Rough figures, taken from calculations and perturbed at random.

When BaMg2P2 (10-11) covered by BeO (10-10) is treated with approximate r²SCAN+rVV10 with HSE06 band edges, the electron barrier from BaMg2P2 into BeO is 2.97 eV.
The approximate r²SCAN+rVV10 with HSE06 band edges data give the electron barrier from Sb2S3 into ScPdSb for Sb2S3 (100) covered by ScPdSb (110) as -0.31 eV.
Entry for SrTiO3 (110) covered by BeTe (110): approximate r²SCAN+rVV10 with HSE06 band edges electron barrier from SrTiO3 into BeTe = 2.2 eV.
The approximate r²SCAN+rVV10 with HSE06 band edges functional places the electron barrier from Mg2Si into SnS2 for Mg2Si (110) covered by SnS2 (0001) at -0.29 eV.
